Surrogate-model predictions for real and hypothetical materials (not simulated directly).

ML-r²SCAN+rVV10 predicts that bilayer NiP5 (remark: this method failed a lab check) has an energy per unit area required to separate the layers of 0.446 J m⁻².